Output of a DFT surrogate for materials that may not exist (not calculations)

cubic Si₇N (P-43m) by ML-r²SCAN => F_vib including zero-point energy at 200 K 58.9 meV atom⁻¹